Estimates, from a fitted model

# ML-estimated Debye temperature [K]; ML-estimated shear modulus [GPa]
Al7PtRh2: 430 79
Ti0.96Fe0.0084V0.2016Mn1.83: 450 81
La3P6Pd20: 240 44.3
Ag2Al7Se: 350 36.9
Al4Bi5Zn5: 190 22.9
Er2Ir2S7: 280 51
Ca4OS2: 410 35.3
EuPd13: 260 47.9
ErAsO4: 440 62
GaNi2Tb6: 200 22.1
SeSnZr: 340 60
Cr6Pt6C: 340 102
N5Sm4: 370 70
Ge2Ni10Tb: 380 74
Y6N: 260 30.7
Pd2Zr: 240 38.3